Estimates, from a fitted model

# ML-estimated mean atomic volume [Å³ per atom]
K7CsF5: 28
NbRuGaO6: 10.9
GdCsSe2: 33
Dy2Cr3H2S2O17 (P21/m): 12.0
Pr2Mo2O9: 14.0
Cs2TaAgSe4: 35
HfBrSe: 25
Te2As2Se8CrO2F12 (P21/c): 19.9
Mn2B5ClO9: 9.7
LaAgP3.4As0.6O12: 13.4
Mo2KPSe4F2: 22
monoclinic Ge4Si5 (No. 12): 21
Ru5NiN17O16: 15.6
CuK2Si2O6: 14.6
YGaS3: 23
CdKBr3: 30
AuPr2As2O: 21
BaNi12P6: 12.9
PbCu2: 16.6
monoclinic RuSbF8 (No. 11): 14.0
SnLa2Se5: 26
Ti2KAs3O12: 13.8
Zn3PrCaO3: 14.9
Cs4Zn2N2F5: 22